{"formula": "Rb6NaCaScBr7Cl5", "sg": "P-1", "xc": "ML-r²SCAN+rVV10 shifted to the HSE06 gap", "absorption coefficient at 589 nm from direct transitions [per μm]": 0.0}